Surrogate-model predictions

3C-SiC, Hf substituting C and migrating via a C vacancy, q = 0
functional: ML-r2SCAN
migration barrier: 5.41 eV